K2Mo3O10 in C2/c, neutral O vacancy, O-rich
functional: ML-DFT-r2SCAN
defect formation energy: 3.50 eV

Sc<sub>4</sub>Ni<sub>2</sub>CuAg in P-1, neutral Cu vacancy defect (VCu), at the Cu-rich extreme
functional: ML-DFT-r2SCAN
defect formation energy: 0.96 eV

Ta<sub>2</sub>Rh in I4/mcm, neutral Rh vacancy defect (VRh), at the Rh-rich extreme
functional: ML-DFT-r2SCAN
defect formation energy: 3.36 eV

BaSmIn<sub>5</sub>Pd<sub>2</sub>Ru<sub>2</sub> in Immm, neutral Ba vacancy defect (VBa), at the Ba-rich extreme
functional: ML-DFT-r2SCAN
defect formation energy: 3.15 eV

Be<sub>3</sub>In<sub>2</sub>Te<sub>4</sub> in I-4m2, neutral Te vacancy defect (VTe), at the Te-rich extreme
functional: ML-r2SCAN+rVV10
defect formation energy: 2.81 eV

ScTa<sub>2</sub>S<sub>4</sub> in P2<sub>1</sub>/m, neutral S vacancy defect (VS), at the S-rich extreme
functional: ML-DFT-r2SCAN
defect formation energy: 3.90 eV

Mg<sub>3</sub>MnN<sub>3</sub> in P6<sub>3</sub>/mmc, neutral N vacancy defect (VN), at the N-rich extreme
functional: ML-DFT-r2SCAN
defect formation energy: 2.26 eV

La<sub>13</sub>Ge<sub>4</sub>PdN<sub>10</sub> in P4<sub>2</sub>/mcm, neutral N vacancy defect (VN), at the N-rich extreme
functional: ML-DFT-r2SCAN
defect formation energy: 1.68 eV

YLuBiSbO<sub>6</sub> in Pmna, neutral Y vacancy defect (VY), at the Y-rich extreme
functional: ML-DFT-r2SCAN
defect formation energy: 11.05 eV

CuMgGe<sub>3</sub>N<sub>5</sub> in P2<sub>1</sub>/c, neutral N vacancy defect (VN), at the N-rich extreme
functional: ML-DFT-r2SCAN
defect formation energy: 1.84 eV

CdTeO3 in P21/c, neutral O vacancy, O-rich
functional: ML-DFT-r2SCAN
defect formation energy: 2.98 eV

SrPtSn in Pnma, neutral Pt vacancy defect (VPt), at the Pt-rich extreme
functional: ML-DFT-r2SCAN
defect formation energy: 2.05 eV